According to ML-r²SCAN+rVV10 with HSE06 band edges, the FeS2 (100)/CsCl (110) heterointerface, fit 2 has a valence-band offset (FeS2 minus CsCl) of 1.05 eV. According to ML-HSE, Rb5ScGaBi3Br18 (C2/c) has a predicted E_g of 2.82 eV.